* glassy Nb₂₂Hf₅Ti₂.₇O₇₀.₃: ML-r²SCAN+rVV10 (remark: a learned potential made the glass) energy of formation ΔE_f -3.02 eV atom⁻¹
* ScLa₃O₆ (Ia-3): ML-r2SCAN (remark: without LO-TO splitting) highest Γ-point phonon frequency 561 1/cm
* AuGa on diamond(001): ML-r²SCAN with HSE06 band edges (remark: this method failed a lab check) barrier height Φ_Bn 4.65 eV
* MgInAsTe (Cc): ML-HSE06 estimated bandgap 1.67 eV